ML-PBE0 predicts that NaHEr4Ta2W4O24 in P-1 (remark: without LO-TO splitting) has an ω_max(Γ) of 2226 cm⁻¹.